Ca3Zr2Al5Co3Ni7 (C2/m) | ML-r2SCAN | energy of formation -0.37 eV/atom
amorphous Sb23Ga24S53 | ML-r2SCAN with HSE06's shift (remark: a learned potential made the glass; this method failed a lab check) | predicted Tauc gap 1.28 eV
CoNiPt (Imm2) | ML-r2SCAN | predicted band gap 0.00 eV
FeB4 on SiGe(001) | ML-r2SCAN | interface energy 1.58 J/m²
Ru2As (P4/nmm) | ML-r2SCAN | phonon-limited resistivity at 300 K 33.6 μΩ cm
rhodium(111)/lithium fluoride (110) stack | ML-r2SCAN+rVV10 with HSE06 band edges | electron barrier 6.34 eV
orthorhombic MgHfIn2O6 (Pnma) | ML-r2SCAN+U, averaged at 300 K | mean hole mass 3.7 mₑ
amorphous Al72Si17Zr11 oxide | ML-r2SCAN+rVV10 (remark: a learned potential made the glass) | formation energy -3.22 eV/atom
niobium arsenide (001) contact on zinc metasilicate (010) | ML-r2SCAN+rVV10 with HSE06 band edges (remark: this method failed a lab check) | electron barrier 1.17 eV
Sr0.5Pb0.5SnO3/Sr0.5Ca0.5TiO3 heterostructure grown on LaScO3(001) | an ML model of a dielectric-dependent hybrid+SOC (remark: this method failed a lab check) | hole barrier from the first layer into the second 0.20 eV
SiS2 (Ibam), P on Si's site | ML-HSE06 (remark: further charges may be stable) | transition level above valence band (+1/0) 2.10 eV
Ba in Cu at 450 K | ML-r2SCAN | free energy of segregation to grain boundaries -2.33 eV
orthorhombic AgCu3 (Pmmn) | ML-r2SCAN | predicted band gap 0.00 eV
cubic FeN (F-43m), S substituting for N | ML-HSE06 (remark: further charges may be stable) | transition level above valence band (+1/0) 1.74 eV
Fe(H2PO4)3 (R-3c) | ML-r2SCAN+U and HSE06 | electronic permittivity 2.50
hexagonal Ca2SnTiO6 (P-62m) | ML-HSE06 | predicted band gap 4.37 eV
monolayer MoSSe (Se side down) on Au(110) | ML-r2SCAN+rVV10 | unrelaxed work of separation 0.79 J/m²
tetragonal Li6ZnIn3Cu2Si6 (I4/mmm), neutral Cu vacancy, Cu-rich | ML-r2SCAN | defect formation energy 1.11 eV
Pm-3m CsBr(110) on I4/mmm Sr4As2O(001) | ML-r2SCAN+rVV10 (remark: this method failed a lab check) | work of separation 0.43 J/m²
face-centered tetragonal In, platinum dissolved at low concentration | ML-r2SCAN | heat of solution from its element -0.41 eV
MgPdF6 (R-3) | ML-r2SCAN+rVV10 | mean lattice thermal conductivity with one isotope of each element at 300 K by the Boltzmann equation in r2SCAN 11.3 W/(m K)
TaCrC (P21/c) | ML-r2SCAN, quasi-harmonic to first order | mean linear thermal expansion at 300 K by r2SCAN 4.8 10⁻⁶/K
orthorhombic Ca2SiO4 (Pnma), K substituting for Ca, in the growth that favours it most | ML-r2SCAN with HSE06 band edges (remark: further charges may be stable) | formation energy with Fermi level in mid gap 0.25 eV
NaZrNi (Cmcm) | ML-r2SCAN | shear modulus 16.5 GPa